Ca3Mg2Zn intermetallic (P6mm, No. 183) by ML-r²SCAN -> Drude plasma frequency 3.92 eV
ruthenium rhodium zinc germanide RuRhZnGe (F-43m, No. 216) by ML-r²SCAN -> Drude plasma frequency 6.04 eV
scandium palladium silicide Sc6Pd5Si (P2/m, No. 10) by ML-r²SCAN -> Drude plasma frequency 4.12 eV
Ni6Ta5Ga intermetallic (P-6, No. 174) by ML-r²SCAN -> ħω_p (r²SCAN) 2.65 eV
MgNbCoIr intermetallic (F-43m, No. 216) by ML-r²SCAN -> Drude plasma frequency 2.62 eV
Mo2CuAl2 intermetallic (C2/c, No. 15) by ML-r²SCAN -> Drude plasma frequency 3.09 eV
Mg3Sc4CdRu2 intermetallic (I4_1/acd, No. 142) by ML-r²SCAN -> Drude plasma frequency 2.98 eV
InFe4Co4Ir2 intermetallic (P-31m, No. 162) by ML-r²SCAN -> Drude plasma frequency 4.53 eV
La3MgZn7Ag3 intermetallic (P4mm, No. 99) by ML-r²SCAN -> Drude plasma frequency 3.93 eV
HfNiB3 (Cmcm) by ML-r²SCAN -> Drude plasma frequency 3.55 eV
Sn2Y6SSe3 (C2/m, No. 12) by ML-r2SCAN+rVV10 -> Drude plasma frequency 3.40 eV
U4Ni11Ga20 (C2/m) by ML-r²SCAN -> Drude plasma frequency 1.93 eV